# ML estimates

Compound  Method  Remark  Work of separation [J/m²]
Cmcm BaPd(010) on Im-3m Fe(110)  ML-r2SCAN+rVV10  this method failed a lab check  1.77
Pm-3m CoGa(110) on Pm-3m RuAl(100), fit 2  ML-r2SCAN+rVV10  this method failed a lab check  4.59
hexagonal Pt2Ge (10-11) covered by hexagonal zirconium (10-11), fit 2  ML-r2SCAN+rVV10  this method failed a lab check  4.75
cubic gallium antimonide (110) covered by orthorhombic scandium monosilicide (010)  ML-r2SCAN+rVV10  this method failed a lab check  1.20